Surrogate-model predictions

hexagonal GeO$_2$, Zr–Al complex (Zr$_{Ge}$–Al$_{Ge}$) / estimated HSE / binding energy (positive if they attract) (between neutral defects) 0.24 eV
sapphire (Al$_2$O$_3$), Cu–vacancy complex (Cu$_{i}$–v$_{Al}$) / ML-predicted HSE / binding energy (positive if they attract) (v_Al(-3) + Cu_i(+1) → v_Al–Cu_i(-2)) 2.81 eV
cubic In$_2$O$_3$, O–Sc complex (O$_{i}$–Sc$_{In}$) / ML-estimated HSE / binding energy (positive if they attract) (between neutral defects) 0.56 eV
alpha-quartz SiO$_2$, I–As complex (I$_{O}$–As$_{O}$) / estimated HSE / binding energy (positive if they attract) (Fermi level at the valence band's top) -0.79 eV
monoclinic HfO2 [P21/c], Sn on Hf's site next to interstitial vanadium (V, which isn't a vacancy) / surrogate HSE / binding energy (positive if they attract) (Sn_Hf(0) + vanadium_i(+3) → Sn_Hf–vanadium_i(+3)) 0.29 eV
beta-Ga2O3 [C2/m], Ca on Ga's site next to Te on O's site / ML-predicted HSE / binding energy (positive if they attract) (Ca_Ga(-1) + Te_O(0) → Ca_Ga–Te_O(-1)) 0.06 eV
rutile (TiO$_2$), Si–Cl complex (Si$_{O}$–Cl$_{O}$) / ML-HSE / binding energy (positive if they attract) (between neutral defects) 0.85 eV
indium phosphide InP, Cd–Al complex (Cd$_{In}$–Al$_{In}$) / ML-estimated HSE / binding energy (positive if they attract) (Fermi level at the valence band's top) 0.01 eV
zinc-blende Si$_{0.5}$Ge$_{0.5}$ [F-43m], Co–As complex (Co$_{i}$–As$_{Ge}$), ordered alloy phase / ML-HSE / binding energy (positive if they attract) (As_Ge(+1) + Co_i(+1) → As_Ge–Co_i(+2)) -0.38 eV
Si, Si–Cr complex (Si$_{i}$–Cr$_{i}$) / ML-estimated HSE / binding energy (positive if they attract) (Cr_i(+1) + Si_i(-1) → Cr_i–Si_i(0)) 2.24 eV
aluminum arsenide AlAs, Te–Mn complex (Te$_{As}$–Mn$_{Al}$) / ML-estimated HSE / binding energy (positive if they attract) (Mn_Al(0) + Te_As(+1) → Mn_Al–Te_As(+1)) 0.35 eV
ordered Hf$_{0.5}$Zr$_{0.5}$O$_2$ [Pc], Co–N complex (Co$_{i}$–N$_{O}$), ordered alloy phase / ML-HSE / binding energy (positive if they attract) (N_O(+2) + Co_i(+2) → N_O–Co_i(+4)) 0.12 eV
zinc oxide ZnO, vacancy–Ag complex (v$_{O}$–Ag$_{Zn}$) / estimated HSE / binding energy (positive if they attract) (Ag_Zn(0) + v_O(+2) → Ag_Zn–v_O(+2)) 0.74 eV
rutile SnO2 [P42/mnm], C on O's site next to Cu on Sn's site / estimated HSE / binding energy (positive if they attract) (Fermi level at mid-gap) 5.8 eV
cadmium telluride CdTe, Y–Cl complex (Y$_{Cd}$–Cl$_{Te}$) / surrogate HSE / binding energy (positive if they attract) (Cl_Te(+1) + Y_Cd(+1) + 2 e⁻ → Cl_Te–Y_Cd(0)) 0.24 eV
Si$_2$N$_2$O [Cmc2$_1$], Cl–Al complex (Cl$_{i}$–Al$_{Si}$) / ML-estimated HSE / binding energy (positive if they attract) (Al_Si(0) + Cl_i(+1) → Al_Si–Cl_i(+1)) 0.84 eV